{"compound": "Rb₃TaPo₃Se", "space_group": "R3m, rhombohedral", "method": "ML-r2SCAN+rVV10", "mean electron mass [electron masses]": 1.0}